# A fitted model's guesses for real and hypothetical materials (not first-principles results)

ML-r²SCAN+rVV10 predicts that AlCoFeLi2S5 (space group P1, No. 1) has a direction-averaged phonon thermal conductivity of the isotopically pure crystal at 300 K from the Boltzmann transport equation with r2SCAN of 9.8 W m⁻¹ K⁻¹.

ML-r2SCAN predicts that Al3InSb4SeZn (space group Cm, No. 8) (temperature: 300) has a direction-averaged phonon thermal conductivity of the isotopically pure crystal at 300 K from the Boltzmann transport equation with r2SCAN of 9.6 W m⁻¹ K⁻¹.

ML-r2SCAN gives C2H8CaO6P2 (space group C2/c) a direction-averaged phonon thermal conductivity of the isotopically pure crystal at 300 K from the Boltzmann transport equation with r2SCAN of 1.85 W m⁻¹ K⁻¹.

ML-r2SCAN predicts that B2Ba5O11W (space group P-1, No. 2) has a direction-averaged phonon thermal conductivity of the isotopically pure crystal at 300 K from the Boltzmann transport equation with r2SCAN of 0.92 W m⁻¹ K⁻¹.

ML-r2SCAN gives AlK4LuO15Te2Zn4 (space group P1, No. 1) (at T = 300 K) a lattice thermal conductivity κl in the absence of isotopic disorder of 1.87 W m⁻¹ K⁻¹.

ML-r²SCAN+U predicts that LiCrP2O7 (space group P21) (at 300 K) has a lattice thermal conductivity κl in the absence of isotopic disorder of 5.9 W m⁻¹ K⁻¹.

ML-r²SCAN+U predicts that Lu2CrNbO7 (space group Imma) (at 300 K) has a lattice thermal conductivity κl in the absence of isotopic disorder of 2.24 W m⁻¹ K⁻¹.

ML-r2SCAN gives In2SiPS2 (space group P1) (temperature: 300) a direction-averaged phonon thermal conductivity of the isotopically pure crystal at 300 K from the Boltzmann transport equation with r2SCAN of 2.48 W m⁻¹ K⁻¹.

ML-r2SCAN predicts that B2CdH4O6 (space group P2_1/m, No. 11) has a direction-averaged phonon thermal conductivity of the isotopically pure crystal at 300 K from the Boltzmann transport equation with r2SCAN of 3.4 W m⁻¹ K⁻¹.

ML-r2SCAN predicts that Ba2GeS18Si7 (space group P1, No. 1) has a direction-averaged phonon thermal conductivity of the isotopically pure crystal at 300 K from the Boltzmann transport equation with r2SCAN of 0.99 W m⁻¹ K⁻¹.

ML-r²SCAN+rVV10 gives BaLaO5Sb (space group P2_12_12_1, No. 19) a direction-averaged phonon thermal conductivity of the isotopically pure crystal at 300 K from the Boltzmann transport equation with r2SCAN of 1.96 W m⁻¹ K⁻¹.

ML-r2SCAN predicts that As16Ba4Ge4Mg3Tl2 (space group I-42d, No. 122) (temperature: 300) has a direction-averaged phonon thermal conductivity of the isotopically pure crystal at 300 K from the Boltzmann transport equation with r2SCAN of 0.55 W m⁻¹ K⁻¹.

ML-r2SCAN predicts that NaNbO3 (space group R-3, No. 148) has a direction-averaged phonon thermal conductivity of the isotopically pure crystal at 300 K from the Boltzmann transport equation with r2SCAN of 4.9 W m⁻¹ K⁻¹.

ML-r²SCAN+rVV10 gives MgHfN2 (space group P41212) a direction-averaged phonon thermal conductivity of the isotopically pure crystal at 300 K from the Boltzmann transport equation with r2SCAN of 21.1 W m⁻¹ K⁻¹.

ML-r²SCAN+rVV10 predicts that Cu2MgGeSSe3 (space group Cm) has a direction-averaged phonon thermal conductivity of the isotopically pure crystal at 300 K from the Boltzmann transport equation with r2SCAN of 4.9 W m⁻¹ K⁻¹.

ML-r²SCAN+rVV10 predicts that Ga3Hg3In2Se10 (space group R3, No. 146) (at T = 300 K) has a lattice thermal conductivity κl in the absence of isotopic disorder of 0.65 W m⁻¹ K⁻¹.

ML-r²SCAN+rVV10 predicts that In6NiS11TiV (space group R-3, No. 148) (at T = 300 K) has a lattice thermal conductivity κl in the absence of isotopic disorder of 1.72 W m⁻¹ K⁻¹.

ML-r²SCAN+rVV10 gives GaAlP2 (space group P-4m2) (at 300 K) a lattice thermal conductivity κl in the absence of isotopic disorder of 55 W m⁻¹ K⁻¹.

ML-r2SCAN gives Gd2TiO5 (space group P21/c) (at 300 K) a lattice thermal conductivity κl in the absence of isotopic disorder of 2.54 W m⁻¹ K⁻¹.

ML-r2SCAN predicts that Re2O3(PO4)2 (space group Pnma) (temperature: 300) has a direction-averaged phonon thermal conductivity of the isotopically pure crystal at 300 K from the Boltzmann transport equation with r2SCAN of 3.3 W m⁻¹ K⁻¹.

ML-r2SCAN gives BaO3Zn2 (space group Immm, No. 71) a direction-averaged phonon thermal conductivity of the isotopically pure crystal at 300 K from the Boltzmann transport equation with r2SCAN of 4.2 W m⁻¹ K⁻¹.

ML-r²SCAN+rVV10 predicts that AlBaLiTe3 (space group Cmcm, No. 63) has a direction-averaged phonon thermal conductivity of the isotopically pure crystal at 300 K from the Boltzmann transport equation with r2SCAN of 1.11 W m⁻¹ K⁻¹.

ML-r2SCAN predicts that Sc2SiO5 (space group Pnnm) (at 300 K) has a lattice thermal conductivity κl in the absence of isotopic disorder of 7.5 W m⁻¹ K⁻¹.

ML-r²SCAN+rVV10 predicts that BaSSeSn (space group C2, No. 5) (temperature: 300) has a direction-averaged phonon thermal conductivity of the isotopically pure crystal at 300 K from the Boltzmann transport equation with r2SCAN of 0.86 W m⁻¹ K⁻¹.